Estimated by a model fitted to DFT

Compound; Functional; Remark; Work of separation per unit area [J/m²]
NiB(010) [Cmcm] on W(111) [Im-3m]; estimated r2SCAN+rVV10; -; 4.1
PaAs2(001) [P4/nmm] on AlWO4(20-1) [C2/m]; estimated r2SCAN+rVV10; this method failed a lab check: work of separation; 0.9
MgB2(10-11) [P6/mmm] on Pt(111) [Fm-3m]; estimated r2SCAN+rVV10; -; 3.9
Cmcm TiSi2(001) on P42/mnm IrO2(110); estimated r2SCAN+rVV10; -; 3.4